A fitted model's guesses for materials that may not exist.

Pt3ZnGa6 (R-3m); ML-DFT-r2SCAN; modulus of elasticity in shear: 32 GPa